Task: estimate the ML-r2SCAN with HSE06's shift result for a-Ga6Sn5Te89 (remark: a learned potential made the glass; this method failed a lab check).
Answer: estimated band gap energy by the Tauc method 0.4 eV

Task: estimate the ML-r2SCAN with HSE06's shift result for a-YZrOxNy (Y:Zr = 69:31, O:N = 89:11) (remark: a learned potential made the glass; this method failed a lab check).
Answer: estimated band gap energy by the Tauc method 3.9 eV